{"compound": "BaNiPtAl2", "space_group": "I4/mmm, No. 139", "method": "ML-r2SCAN+rVV10", "bulk elastic modulus [GPa]": 58}
{"compound": "melt-quenched amorphous Ge-Te-As-Al-S (31 at.% Te, 15 at.% As, 11 at.% Al and 8 at.% S, balance Ge)", "method": "ML-r2SCAN+D3", "remark": "a learned potential made the glass", "energy of formation per atom [eV/atom]": -0.11}